Machine-learning estimates, not calculations

ML-predicted r2SCAN+rVV10 gives the Ta2C(0001)/Ni3B(010) interface a work of separation of 5.89 J m⁻².

ML-predicted r2SCAN+rVV10 predicts that the Ru5Si3(010)/LaZn5(10-10) interface has a work of separation of 4.26 J m⁻².

ML-predicted r2SCAN+rVV10 gives the TaN(10-11) [P-62m]/NiS(11-20) interface a work of separation of 2.29 J m⁻².

ML-predicted r2SCAN+rVV10 predicts that the BeF2(10-10)/CuGaSe2(101) interface has a work of separation of 0.59 J m⁻².